Machine-learning estimates, not calculations

{"formula": "film of cubic LiZn(111) on cubic Pd(111)", "xc": "estimated r2SCAN+rVV10", "work of separation (WoS) [J m⁻²]": 2.96}
{"formula": "C2/m Pt3Si(110) on Pmc21 AlInN2(010) [wurtzite (10-10)]", "xc": "estimated r2SCAN+rVV10", "remark": "this method failed a lab check: work of separation", "work of separation (WoS) [J m⁻²]": 2.7}
{"formula": "film of tetragonal CoGa3(111) on cubic AlSb(111)B", "xc": "estimated r2SCAN+rVV10", "remark": "this method failed a lab check: work of separation", "work of separation (WoS) [J m⁻²]": 1.66}
{"formula": "film of tetragonal LaCuOS(001) on tetragonal HfO2(001)", "xc": "estimated r2SCAN+rVV10", "work of separation (WoS) [J m⁻²]": 0.82}
{"formula": "film of hexagonal Mg(0001) on cubic VIr3(110)", "xc": "estimated r2SCAN+rVV10", "work of separation (WoS) [J m⁻²]": 3.69}
{"formula": "film of cubic MgAg(111) on orthorhombic InI(111)", "xc": "estimated r2SCAN+rVV10", "remark": "this method failed a lab check: work of separation", "work of separation (WoS) [J m⁻²]": 0.84}
{"formula": "R-3 BaSnF6(01-12) on Fm-3m TbN(100)", "xc": "estimated r2SCAN+rVV10", "work of separation (WoS) [J m⁻²]": 1.13}
{"formula": "CuZn(110) on top of LaInO3(001) (orthorhombic perovskite structure)", "xc": "estimated r2SCAN+rVV10", "remark": "this method failed a lab check: a work of adhesion's change between two substrates", "interfacial cleavage energy [J m⁻²]": 1.38}
{"formula": "Ce(111) on ZrO2(101) (tetragonal zirconia structure)", "xc": "estimated r2SCAN+rVV10", "remark": "this method failed a lab check: a work of adhesion's change between two substrates", "interfacial cleavage energy [J m⁻²]": 1.72}
{"formula": "film of cubic Co(100) on cubic CoSb3(110)", "xc": "estimated r2SCAN+rVV10", "remark": "this method failed a lab check: work of separation", "work of separation (WoS) [J m⁻²]": 2.89}
{"formula": "Ni(111) on top of CdF2(111) (fluorite structure)", "xc": "estimated r2SCAN+rVV10", "remark": "this method failed a lab check: a work of adhesion's change between two substrates", "interfacial cleavage energy [J m⁻²]": 0.92}
{"formula": "film of tetragonal Sr4As2O(001) on tetragonal Bi2MgO6(100)", "xc": "estimated r2SCAN+rVV10", "work of separation (WoS) [J m⁻²]": 3.06}
{"formula": "film of monoclinic CuAl(001) on cubic LiBr(100)", "xc": "estimated r2SCAN+rVV10", "remark": "this method failed a lab check: work of separation", "work of separation (WoS) [J m⁻²]": 0.53}
{"formula": "film of orthorhombic Co2Si(100) on hexagonal Ti3Al(10-10)", "xc": "estimated r2SCAN+rVV10", "work of separation (WoS) [J m⁻²]": 5.32}
{"formula": "film of cubic ScPt(110) on cubic Pd16S7(110)", "xc": "estimated r2SCAN+rVV10", "work of separation (WoS) [J m⁻²]": 3.16}
{"formula": "film of tetragonal CuAl2(110) on monoclinic Nb2O5(100)", "xc": "estimated r2SCAN+rVV10", "remark": "this method failed a lab check: work of separation", "work of separation (WoS) [J m⁻²]": 1.36}
{"formula": "film of hexagonal YCu5(11-21) on tetragonal Ba2HfS4(110)", "xc": "estimated r2SCAN+rVV10", "remark": "this method failed a lab check: work of separation", "work of separation (WoS) [J m⁻²]": 1.27}
{"formula": "film of hexagonal Nb3Se4(10-10) on hexagonal Re(10-11)", "xc": "estimated r2SCAN+rVV10", "work of separation (WoS) [J m⁻²]": 2.3}
{"formula": "film of hexagonal SrIn2P2(0001) on orthorhombic Sr3SiO(100)", "xc": "estimated r2SCAN+rVV10", "work of separation (WoS) [J m⁻²]": 1.37}
{"formula": "Y(0001) on top of C-terminated WC(0001) (tungsten carbide structure)", "xc": "estimated r2SCAN+rVV10", "remark": "this method has passed no lab check, and failed one on pairs that react", "interfacial cleavage energy [J m⁻²]": 6.24}
{"formula": "film of trigonal Ta2N(0001) on tetragonal CdZnTe2(001) [zincblende (100)]", "xc": "estimated r2SCAN+rVV10", "remark": "this method failed a lab check: work of separation", "work of separation (WoS) [J m⁻²]": 2.18}
{"formula": "Fm-3m CdO(100) on P2/c LuTaO4(11-1)", "xc": "estimated r2SCAN+rVV10", "work of separation (WoS) [J m⁻²]": 1.28}
{"formula": "film of cubic Ni3Si(111) on cubic Ni3Ge(100)", "xc": "estimated r2SCAN+rVV10", "work of separation (WoS) [J m⁻²]": 4.79}
{"formula": "Sb(0001) on top of BaO-terminated BaTiO3(001) (cubic perovskite structure)", "xc": "estimated r2SCAN+rVV10", "remark": "this method failed a lab check: a work of adhesion's change between two substrates", "interfacial cleavage energy [J m⁻²]": 0.38}